Estimates from a network trained on simulations for known or invented materials

formula; symmetry; system; functional; result
MnIn4Zn7; P-1; -; ML-DFT-r2SCAN; Fermi-level density of states 0.336 per eV per atom
ScCo2SiB; I4mm; -; ML-DFT-r2SCAN; mean atomic volume 11.6 A^3/atom
Mg4Ag3Ga4; P42/nmc; -; ML-DFT-r2SCAN; highest plasma frequency ωp in any direction 6.35 eV
CdNH2Cl; #51; -; ML-r2SCAN+rVV10; largest phonon band gap 2093 cm^-1
TlMg5Pd2; Immm; -; ML-DFT-r2SCAN; elastic stiffness constant C44 24.8 GPa
Bi4Cu4Ti3; #121; absolute temperature 300 K; ML-DFT-r2SCAN; isochoric heat capacity per unit volume 1.91 MJ/(m³ K)
Mg9Zn3O14; P-1; -; ML-r2SCAN+U; band-gap shift per unit pressure 8 meV/GPa
PtZnIrAg; #216; -; ML-DFT-r2SCAN; bare Drude plasma energy 5.71 eV